Approximate values from a learned model for real and hypothetical materials (not simulated directly)

Calculations on amorphous Te42Ge15Se43 with an ML model of a learned potential yield a density (d) of 4.77 g/cm³. With ML-r2SCAN on a learned potential's paths, we obtain for La vacancy diffusion in Ba1 La1 Pb6 in P6/mmm, #191 (path: the easiest) a migration energy barrier of 1.78 eV. Calculations on Al vacancy diffusion in Al15 V1 Zr4 in R-3m, #166 (path: the easiest) with ML-r2SCAN on a learned potential's paths yield a migration energy barrier of 0.65 eV. With ML-DFT (r2SCAN), we obtain for Cu2Ag3Mn4 in C2/m a predicted E<sub>gap</sub> of 0.00 eV. Calculations on the (010) facet of Ca2 Ge1 O4 in Fddd, #70 with ML-DFT (r2SCAN) yield an E<sub>surf</sub> of 1.01 J/m². With ML-DFT (r2SCAN), we obtain for C2 Ge1 Ru1 Ta4 in P-6m2, #187 a G of 99 GPa. Calculations on ZrSi2CN3 in Pnma with ML-DFT (r2SCAN) yield a G of 91 GPa. With ML-r2SCAN+rVV10 with HSE06 band edges, we obtain for Rh(111) deposited on Y<sub>2</sub>SiO<sub>5</sub>(001) (X2 oxyorthosilicate type) an n-type Schottky barrier height of 3.71 eV. Calculations on Nb3Pt on GaP(001) with ML-DFT (r2SCAN) yield a γ<sub>int</sub> of 0.53 J/m². With ML-DFT (r2SCAN), we obtain for Cs6KRb2Mn3O18 in P1 a compression modulus of 19.7 GPa. With ML-DFT (r2SCAN), we obtain for the (11-20) facet of Au1 Ca2 Cu1 P2 in P-6m2, #187 a vacuum work function of 3.52 eV. Calculations on non-crystalline Mg<sub>0.56</sub>Sb<sub>0.08</sub>Te<sub>0.14</sub>Se<sub>0.22</sub> with ML-r2SCAN+rVV10 (remark: a learned potential made the glass) yield a tensile modulus of 46.5 GPa.